Machine-learning estimates, not calculations

Pm-3m TiRe(100) on Pm-3m SrHg(111)
functional: ML-estimated r²SCAN+rVV10
work of interfacial separation: 2.42 J m⁻²

P4_12_12 TeO2(101) covered by P2/c MgWO4(010)
functional: ML-estimated r²SCAN+rVV10
work of interfacial separation: 0.6 J m⁻²